According to ML-DFT (r2SCAN), PbNb2Ca6Na8O16 [R-3] has a static dielectric constant κ of 19.1.
At the ML-DFT (r2SCAN) level, ordered Hf0.5Zr0.5B2 [Pmmm] shows an α_V/3 at 300 K of 5.2 10⁻⁶/K.
According to ML-r2SCAN+rVV10, glassy Se41Sb35As14Te10 (remark: a learned potential made the glass) has a material density of 5.29 g/cc.
According to ML-r2SCAN+rVV10, glassy Se55Ti19Ge14As12 (remark: a learned potential made the glass) has a ΔE_form of -0.51 eV per atom.
According to ML-r2SCAN+U, Na2CrO4 [R-3] has a high-frequency relative permittivity of 2.66.
At the ML-DFT (r2SCAN) level, BiSr2NaO (1 0 3) [P4/mmm] shows a ΔE_ads(OH) at the r²SCAN level of -1.55 eV.
According to ML-DFT (r2SCAN), Sr3Ga2O6 [Cmce] (remark: without LO-TO splitting) has a highest phonon wavenumber at q = 0 (without LO–TO splitting) of 745 cm^-1.
At the ML-r2SCAN+rVV10 level, TiAl2MgO6 [R-3] shows a m_e* of 5.6 m_e.
At the ML-r2SCAN+rVV10 level, Sn(100)/rock salt-structured TiC(001) (remark: this method failed a lab check) shows an ideal work of separation (W_sep) of 1.33 J/m².
According to ML-DFT (r2SCAN), CdPdAg2F8 (1 0 0) [P-1] (from the bulk band edges) has an IP of 7.10 eV.
According to ML-DFT (r2SCAN), AlLaBa2Se5 [Cmc21] (calculated at 300 K) has a lattice thermal conductivity without isotope scattering of 1.46 W/m-K.
According to ML-DFT (r2SCAN), the LaSe/AlGaAs2(001) contact has an interfacial energy of 0.32 J/m².
According to ML-DFT (r2SCAN), NiMnHf4P2 [Pm] has a shear elastic modulus of 95 GPa.
At the ML-DFT (r2SCAN) level, C6H11N2O4P [C2221] shows a high-frequency relative permittivity of 2.46.
At the ML-DFT (r2SCAN) level, ZnCu4Si6 [I-42m] shows a plasma energy ħω_p of 3.86 eV.
According to ML-r2SCAN+rVV10, Ni5Cu3Zn2O10 [C2/c] has a hole mass of 2.17 m_e.
According to ML-DFT (r2SCAN), CdRb2CsH5 [I4/mcm] (remark: without LO-TO splitting) has a highest phonon wavenumber at q = 0 (without LO–TO splitting) of 1457 cm^-1.
At the ML-DFT (r2SCAN) level, Cu3Ta on amorphous ZrO2 (remark: a learned potential made the glass; this method failed a lab check) shows an eWF of 4.01 eV.
According to ML-DFT (r2SCAN), Ga7Ni2Y3 (1 3 0) [Cmmm] has a surface formation energy of 1.29 J/m².
At the ML-r2SCAN+U and HSE06 level, Al4Mn2Ge5O18 [Cccm] shows a high-frequency relative permittivity of 2.77.
At the ML-DFT (r2SCAN) level, RuTi2O6 (1 3 0) [Cmmm] shows a surface formation energy of 1.04 J/m².
According to ML-DFT (r2SCAN), crystalline Ta3ZrN4 on amorphous Al2O3 (remark: a learned potential made the glass; this method failed a lab check) has an eWF of 4.69 eV.
According to ML-hybrid DFT (HSE06), Al20AuAg3S32 [I-42m] has an enthalpy of formation of -1.10 eV per atom.
At the ML-DFT (r2SCAN) level, NbGd3O7 [Pc] (calculated at 300 K) shows a lattice thermal conductivity without isotope scattering of 1.83 W/m-K.